Approximate values from a learned model for known or invented materials (not simulated directly):

| compound | symmetry | theory | result |
|---|---|---|---|
| GaInKLiMgTe4 | P-1, no. 2 | ML-DFT (r2SCAN) | compression modulus 17.8 GPa |
| C2N8Sc3Ti2(0001) slab | P6_3/mmc, no. 194 | ML-DFT (r2SCAN) | γ_surf 0.91 J/m² |